Estimated by a model fitted to DFT

1. orthorhombic YF3, interstitial Co (Co(i)) diffusion, q=+1: ML-r²SCAN migration barrier 1.36 eV
2. rutile SnO2, interstitial Sb (Sb(i)) diffusion, q=+1: ML-predicted HSE migration barrier 0.81 eV
3. zinc-blende AlAs, pair made of the Al self-interstitial and Al-site Zn: ML-estimated HSE E_bind (energy released on pairing) for Zn(Al)⁻ + Al(i)³⁺ -> (Zn(Al)–Al(i))²⁺ 1.61 eV
4. cuprite (Cu2O), pair made of Cu-site Ti and Cu-site Ni: ML-estimated HSE (remark: shallow levels aren't counted) (+/0) donor level above the valence band 1.18 eV
5. CaF2 (Fm-3m), interstitial Co next to interstitial Cr: surrogate HSE (remark: shallow levels aren't counted) (3+/2+) triple donor level above the valence band 3.71 eV
6. c-Si, pair made of a Zn substitutional and an Au substitutional: ML-HSE E_bind (energy released on pairing) for Fermi level at the conduction band minimum 0.66 eV
7. cubic Y2O3, pair made of Y-site Zn and Y-site Fe: ML-HSE (remark: shallow levels aren't counted) (2+/+) double donor level below the conduction band 5.04 eV
8. 3C-SiC (F-43m), B on C's site next to Zr on Si's site: ML-HSE (remark: shallow levels aren't counted) (+/0) donor level above the valence band 0.29 eV
9. cubic diamond (C), pair made of a Si substitutional and a Bi substitutional: estimated HSE (remark: shallow levels aren't counted) (2+/+) double donor level above the valence band 0.1 eV
10. α-Al2O3 (R-3c), Be on Al's site next to Ge on Al's site: ML-HSE (remark: shallow levels aren't counted) (0/2-) transition level above the valence band 6.08 eV
11. orthorhombic HfO2 (No. 29), pair made of Hf-site In and O-site C: ML-predicted HSE (remark: shallow levels aren't counted) (-/3-) transition level above the valence band 3.37 eV
12. zinc-blende InP (F-43m), Mn on In's site next to Sr on In's site: ML-predicted HSE E_bind (energy released on pairing) for Fermi level at the valence band maximum 0.38 eV
13. wurtzite GaN (No. 186), pair made of N-site Si and N-site C: ML-predicted HSE E_bind (energy released on pairing) for C(N)⁻ + Si(N)⁺ -> (C(N)–Si(N))⁰ 1.3 eV
14. alpha-quartz GeO2, pair made of interstitial C and Ge-site P: estimated HSE E_bind (energy released on pairing) for neutral defects 2.25 eV
15. orthorhombic NiSi, migration of the La(Ni)–V(Ni) pair: estimated r²SCAN migration barrier 2.6 eV
16. zinc-blende ZnS, pair made of S-site N and S-site F: surrogate HSE E_bind (energy released on pairing) for F(S)⁺ + N(S)⁻ -> (F(S)–N(S))⁰ 0.68 eV
17. h-BN (No. 194), pair made of interstitial C and B-site Sr: ML-HSE E_bind (energy released on pairing) for Sr(B)⁰ + C(i)⁺ -> (Sr(B)–C(i))⁺ 3.04 eV
18. monoclinic Ga2O3, pair made of the O self-interstitial and interstitial N: surrogate HSE E_bind (energy released on pairing) for N(i)⁰ + O(i)⁰ -> (N(i)–O(i))⁰ 0.65 eV
19. 2H-MoS2 (P63/mmc), Ti on Mo's site next to interstitial Cr: ML-predicted HSE E_bind (energy released on pairing) for Ti(Mo)²⁻ + Cr(i)²⁺ -> (Ti(Mo)–Cr(i))⁰ 2.09 eV
20. zinc-blende Si0.5Ge0.5, pair made of a Si vacancy and Si-site Al, ordered alloy: ML-predicted HSE E_bind (energy released on pairing) for Al(Si)⁻ + V(Si)⁺ -> (Al(Si)–V(Si))⁰ 0.41 eV
21. zircon (ZrSiO4), pair made of interstitial K and Zr-site Ta: surrogate HSE E_bind (energy released on pairing) for Fermi level at the valence band maximum -0.21 eV
22. monoclinic ZrO2, pair made of O-site I and O-site F: ML-estimated HSE (remark: shallow levels aren't counted) (2+/0) transition level below the conduction band 0.68 eV
23. zinc-blende GaSb, interstitial Re (Re(i)) diffusion, q=+2: estimated r²SCAN migration barrier 1.1 eV
24. rhombohedral LaAlO3, interstitial Br (Br(i)) diffusion, q=+1: surrogate r²SCAN migration barrier 1.5 eV